Machine-learning estimates, not calculations

trigonal Ta2C (01-11) on hexagonal HfB2 (10-11) was studied in ML-estimated r2SCAN+rVV10, where its work of separation equals 4.05 J/m².